Learned estimates of DFT results for materials that may not exist

Calculations on CaNaO₄V [P1̄] with ML-r2SCAN yield an electron band mass of 8 mₑ.
Calculations on Br₅Ce₂F₂ [Cmmm] with ML-r2SCAN+U yield a ΔE_f of -2.6 eV/atom.
With ML-r2SCAN, we obtain for a neutral Mn vacancy defect (Vac_{Mn}) in Mn₂Mo [P6₃/mmc] (in the manganese-rich limit) a formation energy of 2.1 eV.
Calculations on rhombohedral NaHoS₂ (101̄4) grown on TiSi2-type RuAl₂ (101) with ML-r2SCAN+rVV10 (remark: this method failed a lab check) yield a W_sep of 1.0 J m-2.
With ML-r2SCAN, we obtain for LaNaO₇Ta₂ [P4₁22] a ΔE_f of -3.2 eV/atom.
With ML-HSE06, we obtain for KBiZnTe3 [P21/m] a predicted VBM–CBM gap of 1.6 eV.
Calculations on a-K₃₄Te₂₇Sb₂₄Se₁₅ with ML-r2SCAN+rVV10 (remark: a learned potential made the glass) yield a ρ of 4.8 g/cc.
With ML-HSE06 with spin–orbit coupling, we obtain for Si0.90625Ge0.09375/Si0.78125Ge0.21875 on GaAs(110) (remark: this method failed a lab check) a barrier height for electrons going from Si₀.₉₀₆₂₅Ge₀.₀₉₃₇₅ to Si₀.₇₈₁₂₅Ge₀.₂₁₈₇₅ of 0.1 eV.